{"compound": "single-layer ZrSe₃ in contact with TiSe₂", "method": "ML-r²SCAN+rVV10 with HSE06 band edges", "remark": "this method failed a lab check", "Ec − EF at the interface [eV]": 0.81}
{"compound": "monolayer PdSe2 on ZrSiSe", "method": "ML-r²SCAN+rVV10 with HSE06 band edges", "remark": "this method failed a lab check", "Ec − EF at the interface [eV]": 1.24}